crystal, method, remark, ideal work of separation (W_sep) [J m⁻²]
Be(0001) deposited on ZrN(001) (rock salt type), ML-r2SCAN+rVV10, this method failed a lab check, 2.42
Tl(0001) deposited on ReB2(10−10) (rhenium diboride type), ML-r2SCAN+rVV10, this method failed a lab check, 1.90
Sb(0001) deposited on ZrO2(101) (tetragonal zirconia structure), ML-r2SCAN+rVV10, this method failed a lab check, 0.33
Be(0001) deposited on NbSi2(0001) (C40 type), ML-r2SCAN+rVV10, this method failed a lab check, 3.44
Ga(010) deposited on La2O3(0001) (A-type sesquioxide type), ML-r2SCAN+rVV10, this method failed a lab check, 0.87
Ru(0001) deposited on SrSnO3(001) (orthorhombic perovskite type), ML-r2SCAN+rVV10, this method failed a lab check, 2.24
W(110) on Y-ended YB2(0001) (aluminium diboride structure), ML-r2SCAN+rVV10, this method failed a lab check, 3.59
Nb(110) on TaB(101) (CrB structure), ML-r2SCAN+rVV10, this method failed a lab check, 4.62
Co(0001) on MoB(110) (α-MoB structure), ML-r2SCAN+rVV10, this method failed a lab check, 4.12
Ce(001) deposited on ZrN(110) (rock salt type), ML-r2SCAN+rVV10, this method failed a lab check, 3.31
Sc(0001) deposited on B-terminated Mo2B(001) (CuAl2 type), ML-r2SCAN+rVV10, this method failed a lab check, 4.21
CuPd(110) deposited on C-terminated Ti3AlC(111) (antiperovskite type), ML-r2SCAN+rVV10, this method failed a lab check, 4.07
Y(0001) deposited on N-terminated TaN(10−12) (tungsten carbide structure), ML-r2SCAN+rVV10, this method failed a lab check, 3.64
Tl(0001) deposited on BeAl2O4(100) (olivine type), ML-r2SCAN+rVV10, this method failed a lab check, 0.95
Na(110) deposited on Mo2N(101) (anti-anatase type), ML-r2SCAN+rVV10, this method failed a lab check, 1.34
K(110) deposited on CeO2(110) (fluorite type), ML-r2SCAN+rVV10, this method failed a lab check, 1.18
Cu3Au(111) deposited on MoSi2(101) (molybdenum disilicide type), ML-r2SCAN+rVV10, this method failed a lab check, 3.10
AgMg(110) deposited on SiO2(101) (α-cristobalite structure), ML-r2SCAN+rVV10, this method failed a lab check, 0.25
Ga(010) deposited on Y2SiO5(001) (X2 oxyorthosilicate type), ML-r2SCAN+rVV10, this method failed a lab check, 0.89
Tl(0001) deposited on BiOCl(001) (matlockite type), ML-r2SCAN+rVV10, this method failed a lab check, 0.32
Cu3Au(111) deposited on Zr-terminated ZrB2(0001) (aluminium diboride type), ML-r2SCAN+rVV10, this method failed a lab check, 4.02
Co(0001) on OsO2(110) (rutile structure), ML-r2SCAN+rVV10, this method failed a lab check, 2.64
V(110) deposited on Li2O(111) (antifluorite type), ML-r2SCAN+rVV10, this method failed a lab check, 0.81
TiN(001) on SnO2-ended BaSnO3(001) (cubic perovskite structure), ML-r2SCAN+rVV10, this method failed a lab check, 2.03